# Output of a DFT surrogate (not first-principles results)

Task: estimate the ML-r2SCAN result for ErRh3Ge2 in #74.
Answer: energy of formation -0.88 eV per atom

Q: What does ML-r2SCAN give for Ca2Pd in #62?
A: The energy of formation is -0.51 eV per atom.

Q: What does ML-r2SCAN give for Y11HfC4N7 in C2?
A: The energy of formation is -1.38 eV per atom.

Q: What does ML-r2SCAN+rVV10 give for caesium aluminium sulfate in #12?
A: The energy of formation is -2.11 eV per atom.

Q: What does ML-r2SCAN give for Ti2NbRh in F-43m?
A: The energy of formation is -0.36 eV per atom.

Task: estimate the ML-r2SCAN result for ScMgPdPt in #187.
Answer: energy of formation -0.94 eV per atom

Q: What does ML-r2SCAN give for Ba3Y2Mn3Ni4Sb8 in #119?
A: The energy of formation is -0.79 eV per atom.

Task: estimate the ML-r2SCAN result for ordered LaTa0.5Nb0.5O3 in #44.
Answer: energy of formation -3.24 eV per atom

Task: estimate the ML-r2SCAN result for MgTa4Mo2Ir2 in C2/m.
Answer: energy of formation -0.35 eV per atom

Q: What does ML-r2SCAN give for ordered Si0.75Ge2.25Mo2 in #64?
A: The energy of formation is -0.17 eV per atom.

Q: What does ML-r2SCAN+rVV10 give for MoSe in #164?
A: The energy of formation is -0.39 eV per atom.

Q: What does ML-r2SCAN give for Hf2FeIn in #123?
A: The energy of formation is -0.18 eV per atom.

Q: What does ML-r2SCAN+rVV10 give for AgTaTeS5 in Pmna?
A: The energy of formation is -0.47 eV per atom.

Task: estimate the ML-r2SCAN result for Ba2CaIn5Ga2Pd6 in R-3m.
Answer: energy of formation -0.64 eV per atom

Task: estimate the ML-r2SCAN result for Ba4CoPt3Si3As in R3.
Answer: energy of formation -0.92 eV per atom

Task: estimate the ML-r2SCAN+rVV10 result for MnSnTe4 in #10.
Answer: energy of formation -0.25 eV per atom